{"compound": "Sr–diamond(111) interface", "method": "ML-r2SCAN", "specific interfacial energy [J/m^2]": 3.20}